This document contains no calculations or measurements, only machine-learned estimates of what each named method would give. Some random noise has been added.

We consider the complex formed when a single Au interstitial joins the vacancy-centred Be3V cluster in silicon, for which the ML-estimated HSE06 trapping energy (energy released when the neutral cluster binds one more neutral interstitial) is 4.40 eV.
Our ML-estimated HSE06 estimate of the neutral-pair binding energy for the Ba-on-Ge substitution in the first coordination shell of Sc on the Ge sublattice in SiGe (F-43m) is 1.53 eV.
The ML-estimated HSE06 data give the pair binding energy (energy of the isolated neutral defects minus that of the neutral pair) for an extra B atom between lattice sites with the Cr_Ge substitutional defect as its nearest neighbour in SiGe (F-43m) as 2.93 eV.
This section concerns the nearest-neighbour configuration of a single La atom replacing Si and a single Mg atom replacing Si in SiGe, ordered as zinc blende (the real alloy is random), whose binding energy (energy released when two neutral defects form a neutral pair) in ML-estimated HSE06 is 0.9 eV.
Modelling an interstitial Ru atom held at the vacancy-dopant cluster Ga2V in silicon with ML-estimated HSE06, one finds that the attachment energy (one extra neutral interstitial joining a neutral cluster, positive if bound) is 2.8 eV.
Property: pair binding strength (energy by which the neutral pair lies below its separate neutral constituents); system: one Ca atom in place of a host Si atom with the Sn_Si substitutional defect as its nearest neighbour in Si (Fd-3m); ML-estimated HSE06 value: -0.04 eV.
Question: For the Ti interstitial added to a dopant-vacancy complex of composition GeV in Si (Fd-3m), what is the interstitial detachment energy (cost of moving the added interstitial far from the cluster, all species neutral) in ML-estimated HSE06? Answer: 3.1 eV.
We report the ML-estimated HSE06 defect binding energy (pair and separate parts all uncharged, positive means bound) for Re occupying one Si site and the Li-on-Ge substitution on neighbouring sites in SiGe (F-43m) as 2.98 eV.
In this work, the binding energy (drop in energy from two distant neutral defects to one neutral pair) for Bi on the Ge sublattice directly beside a single Pt atom replacing Si in SiGe (F-43m) at the ML-estimated HSE06 level is 1.1 eV.
For a system consisting of a vacant site bordered by two As in substitutional positions in germanium after capturing one W atom in an interstitial position, the ML-estimated HSE06 capture energy (drop in energy on adding one neutral interstitial to the neutral cluster) is 2.7 eV.
In the ML-estimated HSE06 description of a single Hf interstitial and Cr at a site normally held by Si on neighbouring sites in silicon, the pair stabilization energy (energy saved by combining two neutral defects into a neutral complex) is 1.9 eV.
In the ML-estimated HSE06 description of the La-on-Ge substitution directly beside Sr occupying one Ge site in germanium, the binding energy (drop in energy from two distant neutral defects to one neutral pair) is 2.09 eV.
Method: ML-estimated HSE06; property: defect-pair binding energy (all species neutral, positive for attraction); structure: the first-neighbour pair formed by the Zr_i defect and the Fe_i defect in silicon; value: 1.48 eV.
Within ML-estimated HSE06, the total binding energy (energy released on assembling the neutral cluster from isolated neutral defects) for a cluster of two Sn and two P substituted next to a vacancy in Ge (Fd-3m) comes to 3.67 eV.
Method: ML-estimated HSE06; property: total neutral-cluster binding energy; structure: a vacancy decorated with two Se and one P on adjacent substitutional sites in germanium; value: 5.8 eV.
For a system consisting of a defect pair in SiGe, ordered as zinc blende (the real alloy is random) with the Hf_i defect next to the Zr_i defect, the ML-estimated HSE06 neutral-pair binding energy (positive when the pair is more stable than its separate neutral parts) is 1.9 eV.
The ML-estimated HSE06 number for the neutral complex binding energy of Zr on the Ge sublattice as a nearest neighbour of vanadium on a host lattice site in Ge (Fd-3m) is 1.4 eV.
